Predictions of a model fitted to DFT for real and hypothetical materials (not simulated directly).

P31c Si3N4(10-10) on P63/mmc BaAgP(10-12)
functional: ML-r²SCAN+rVV10 with HSE06 band edges
VBM of the film relative to the substrate: -2.3 eV

α-B6O(01-12)/tetragonal CaMoO4(001) heterostructure
functional: ML-r²SCAN+rVV10 with HSE06 band edges
VBM of the film relative to the substrate: 3.1 eV

R-3m MgAl2Se4(0001) on F-43m ZnTe(100)
functional: ML-r²SCAN+rVV10 with HSE06 band edges
VBM of the film relative to the substrate: -1.1 eV

P-3m1 La2O3(0001) on P43212 ZnP2(001)
functional: ML-r²SCAN+rVV10 with HSE06 band edges
VBM of the film relative to the substrate: -2.0 eV